Estimated by a model fitted to DFT

We ran surrogate HSE06 on the As-Bi pair (As_Si–Bi_Si) in 4H-SiC (remark: shallow levels aren't counted) and found that its E_c − ε(+2/0) is 1.15 eV. We ran estimated HSE06 on the Sn-Te pair (Sn_Si–Te_O) in low quartz (SiO2) (remark: shallow levels aren't counted) and found that its E_c − ε(+4/+3) is 7.57 eV. When P on Hf's site next to interstitial N in monoclinic HfO2 in P21/c is calculated with ML-estimated HSE06 (remark: shallow levels aren't counted), the E_c − ε(+3/+2) is 3.9 eV.